Surrogate-model predictions for possibly hypothetical materials.

At the ML-r²SCAN with HSE06 band edges level, Mg on Na's site in K2Na4Be2O5 [P42/mnm] (remark: further charges may be stable) shows a donor level (1+/0) below Ec of 0.09 eV.

According to ML-r²SCAN+rVV10, TaCoNi4 [R32] has an electrical resistivity times electron MFP of 18.5 ×10⁻¹⁶ Ω m².

According to ML-DFT-r2SCAN, Pd2Au2Zn3 [C2/m, no. 12] has a product of bulk resistivity and mean free path (ρ0λ) along the optimal axis of 9.0 ×10⁻¹⁶ Ω m².

According to ML-DFT-r2SCAN, CaAl3 [P6_3/mmc, no. 194] has an interband ε2 at 5 eV of 4.32.

According to ML-DFT-r2SCAN, Zr6Cu7Au16 [Fm-3m] has a modulus of hydrostatic compression of 158 GPa.

At the ML-DFT-r2SCAN level, SmPaNb2Bi2S12 [P2_13, no. 198] (remark: 4f levels left out) shows an estimated minimum vertical gap between the valence and conduction bands of 1.39 eV.

At the ML-r²SCAN with HSE06 band edges level, YSn3 in contact with GaAs (110) (remark: this method failed a lab check) shows a barrier height ΦBp of 0.64 eV.

According to ML-DFT-r2SCAN, a neutral S vacancy in ErAlS3 [R3c] (S-rich) (remark: 4f moments left out) has a total magnetic moment change ΔM of 0.00 Bohr magnetons.

At the ML-DFT-r2SCAN level, KAgSn3 [P4/mmm, no. 123] shows an average interband contribution to Im(ε) in the 800–2500 nm range of 33.2.

According to ML-DFT-HSE06, SrMg2Cl6 [C2/c, no. 15] has an estimated minimum vertical gap between the valence and conduction bands of 6.55 eV.

At the ML-DFT-r2SCAN level, Sc3Ag2Al4 [C2/m] shows an interband ε2 at 1.5 eV of 21.1.

At the ML-r²SCAN+rVV10 level, a-La0.32Ca0.11C0.57 (mass density 2.732 g cm⁻³) (remark: a learned potential made the glass; the potential biases the coordination) shows a CN_avg of 5.8.

According to ML-DFT-r2SCAN, Nb4ZnCdS8 [Imm2] (at 300 K) has a Wigner coherence term as a percentage of total κL of 2.0.

According to ML-r²SCAN+rVV10 with HSE06 band edges, monoclinic PbTi3O7 (100) covered by cubic TmMg (110) (remark: this method failed a lab check; 4f levels left out) has a barrier height ΦBp of 2.86 eV.

According to ML-r²SCAN+rVV10, KRbLa2S4 [I-4, no. 82] has a density of states effective mass of holes of 5.0 m_0.

At the ML-r²SCAN+rVV10 with HSE06 band edges level, tetragonal BaTiO3 (110) covered by cubic LaRu2 (111) (remark: this method failed a lab check) shows a barrier height ΦBp of 3.24 eV.

According to ML-DFT-r2SCAN, Ba4Pd2Zn3 [C2/m] has a modulus of hydrostatic compression of 24 GPa.

At the ML-DFT-r2SCAN level, Sr7FeMo5Rh21 [Cm, no. 8] shows a reflectance (λ = 550 nm) of 62.5 %.

According to ML-DFT-r2SCAN, Ca9LaAl5Zn [P-3m1, no. 164] has an interband ε2 at 0.5 eV of 63.

At the ML-r²SCAN+rVV10 shifted to the HSE06 gap level, SrLi3Ca2As3 [P2_1/c, no. 14] shows a long-wavelength birefringence of 0.044.

According to ML-r²SCAN with HSE06 band edges, the P_Si defect in CaSiTeO6 [P312, no. 149] (at the chemical potential limit most favorable to the defect) (remark: further charges may be stable) has a formation energy at the VBM for charge state +1 of -1.93 eV.

At the ML-r²SCAN+rVV10 level, HgZn4S5 [R3m] shows a CB1–CB2 separation of 0.83 eV.

At the ML-r²SCAN+U shifted to the HSE06 gap level, Ba3FeSbO7 [I4mm, no. 107] shows a n(E ⊥ c) at 589 nm of 2.10.

According to ML-r²SCAN+U+rVV10 and HSE06, RhO(OH) [R3m] has a frequency of the strongest IR mode of 2313 cm⁻¹.